At the ML-r2SCAN meta-GGA level, tetragonal Y5Fe4Si9Sn [I4/mcm, No. 140] shows an incompressibility of 105 GPa.
According to ML-r2SCAN meta-GGA, monoclinic ZrNb5Ru6 [P2/m, No. 10] has a modulus of rigidity of 74 GPa.
At the ML-r²SCAN on a learned potential's paths level, migration of the tantalum vacancy in orthorhombic TaNaO3 [Pbcm, No. 57] (ion charge: 3, path: the easiest) shows a migration energy ΔEm of 2.9 eV.
At the ML-r²SCAN+rVV10 level, trigonal Si12H9Br2NO2S [P-3m1, No. 164] shows a valence-band hole effective mass of 1.4 m_0.
According to ML-r²SCAN+rVV10, monoclinic MoO2(100) covered by CuInTe2(103), lattice match 3 (remark: this method failed a lab check) has a W_sep of 0.7 J m-2.
At the ML-r²SCAN+U and HSE06 level, monoclinic ScV2Zn2W5O16 [P21/m, No. 11] shows a static dielectric constant of 14.
According to ML-r2SCAN meta-GGA, orthorhombic Zr4AtCl10F [Amm2, No. 38] has a modulus of rigidity of 9 GPa.
At the ML-HSE06 hybrid DFT level, monoclinic NdHf3S6 [C2/m, No. 12] (remark: 4f levels left out) shows a predicted E_gap of 0.0 eV.